Estimated by a model fitted to DFT

Ti3Se4(10-10) [P63/m] on ScNi2(100) [Fd-3m]; ML-r²SCAN+rVV10; work of separation: 2.23 J/m²
Rb3AuO(100) [Pm-3m] on BaWO4(001) [I41/a]; ML-r²SCAN+rVV10; work of separation: 0.6 J/m²
Fd-3m TiW(100) [bcc (100)] on P-3m1 HfS2(0001); ML-r²SCAN+rVV10 (remark: this method failed a lab check: work of separation); work of separation: 2.02 J/m²
RuAl(100) [Pm-3m] on MoC(11-20) [P-6m2]; ML-r²SCAN+rVV10; work of separation: 5.19 J/m²
Nb3Te4(10-10) [P63/m] on Pd3B(001) [Pnma]; ML-r²SCAN+rVV10; work of separation: 1.72 J/m²
AgScO2(0001) [R-3m] on NaF(100) [Fm-3m]; ML-r²SCAN+rVV10; work of separation: 0.49 J/m²
V2C(110) [Pbcn] on LiOH(001) [P4/nmm]; ML-r²SCAN+rVV10 (remark: this method failed a lab check: work of separation); work of separation: 1.13 J/m²
MnAs(10-10) [P63/mmc] on CuAu(001) [P4/mmm]; ML-r²SCAN+rVV10; work of separation: 2.2 J/m²
Ti-terminated Ti3SiC2(0001)–V(110) interface; ML-r²SCAN+rVV10 (remark: this method has passed no lab check, and failed one on pairs that react); work of separation: 4.43 J/m²
LiF(110)–TiN(001) interface; ML-r²SCAN+rVV10 (remark: this method failed a lab check: a work of adhesion's change between two substrates); work of separation: 0.68 J/m²
P2/c ScNbO4(010) on I41/a BaWO4(101); ML-r²SCAN+rVV10; work of separation: 0.79 J/m²
Cr3C2(001) [Pnma] on Zr3O(10-11) [R-3c]; ML-r²SCAN+rVV10; work of separation: 3.91 J/m²
P4/nmm ThOTe(001) on R-3m Ba2NF(10-14); ML-r²SCAN+rVV10; work of separation: 0.57 J/m²
FePt(101) [P4/mmm] on TiSi2(111) [Fddd]; ML-r²SCAN+rVV10; work of separation: 3.19 J/m²
Nb2AlC(10-10) [P63/mmc] on Li(110) [Im-3m]; ML-r²SCAN+rVV10; work of separation: 1.6 J/m²
CdP2(100) [Pna21] on ZnSnF6(01-12) [R-3]; ML-r²SCAN+rVV10; work of separation: 0.66 J/m²